A fitted model's guesses.

Formula, Symmetry, System, Functional, Ionization energy [eV]
Mg2BaAs2, #164, "(10-11) facet, from the bulk band edges", ML-r²SCAN+rVV10, 3.77
ordered Hg0.25Cd0.75Te, #121, "(102) facet, from the bulk band edges", ML-DFT-HSE06, 5.63
Cr4FeCuSe8, #216, "(110) facet, from the bulk band edges", ML-DFT-r2SCAN, 5.48
SeS2, P212121, "(011) surface, from the bulk band edges", ML-r²SCAN+rVV10, 5.77
Mo6K2Se3S3, #147, "(10-10) facet, from the bulk band edges", ML-DFT-r2SCAN, 3.47
SrP6N12H4, #64, "(011) facet, from the bulk band edges", ML-DFT-r2SCAN, 6.48
MnSiO4, #65, "(010) facet, from the bulk band edges", ML-r²SCAN+U, 8.08
AlZnON, #26, "(110) facet, from the bulk band edges", ML-DFT-r2SCAN, 6.05
Cs2NaRhC6N6, #14, "(010) facet, from the bulk band edges", ML-DFT-HSE06, 8.94
ordered Al0.75Ga0.25N, #8, "(010) facet, from the bulk band edges", ML-DFT-HSE06, 6.60
P2O3, #14, "(001) facet, from the bulk band edges", ML-r²SCAN+rVV10, 6.32
B2 SrS, -, "(111) facet, from the bulk band edges", ML-r²SCAN+rVV10, 4.01
SrF2As2, P2/m, "(210) surface, from the bulk band edges", ML-DFT-HSE06, 4.54
CoYS3, #62, "(100) facet, from the bulk band edges", ML-DFT-r2SCAN, 5.69
Na2SiAs2, #72, "(130) facet, from the bulk band edges", ML-DFT-HSE06, 3.53
TiSn3O8, Immm, "(001) surface, from the bulk band edges", ML-DFT-r2SCAN, 7.83